tetragonal Ta2CrH2 (space group P4/mmm, tetragonal); ML-r²SCAN; modulus of rigidity: 75 GPa
4H-SiC with a Sn0.7Zn0.3O1.24N0.31 overlayer; ML-r2SCAN with hybrid band edges (remark: a learned potential made the glass; this method failed a lab check); conduction band offset (Sn0.7Zn0.3O1.24N0.31 minus 4H-SiC): -1.82 eV
ReSi on AlN(0001); ML-r2SCAN with HSE06 band edges (remark: this method failed a lab check); electron Schottky barrier: 2.29 eV
TlCdB5O10 (space group P21/c), (10-1) surface; ML-r²SCAN; surface formation energy: 0.89 J m-2
triclinic Zr23S32 (space group P1, triclinic); ML-r2SCAN+rVV10; direction-averaged coefficient of linear thermal expansion (CLTE) at 300 K: 9.0 ppm/°C
triclinic C8H5Cl2NO2S4 (space group P-1, triclinic); ML-r2SCAN+rVV10; hole effective mass: 5.4 mₑ
tetragonal Mg6Al15Ge10Ir4 (space group P-42m, tetragonal); ML-r²SCAN; formation energy per atom: -0.32 eV per atom
La4MgSi3O13 (space group P63); ML-HSE; predicted band gap: 6.44 eV
trigonal CaCd7O8 (space group P3m1, trigonal), N on the O site (N_O); ML-HSE (remark: further charges may be stable); (0/+) charge transition level above the VBM: 0.56 eV
rhombohedral La2RuZn16 (space group R3m, rhombohedral); ML-r²SCAN; modulus of rigidity: 45.8 GPa
orthorhombic Sr4NbV3O14 (space group Pmma, orthorhombic); ML-r²SCAN; high-frequency dielectric constant ε∞ (r2SCAN): 4.32
amorphous Ga43Ge57; ML-r2SCAN+rVV10 (remark: a learned potential made the glass); formation energy: 0.12 eV per atom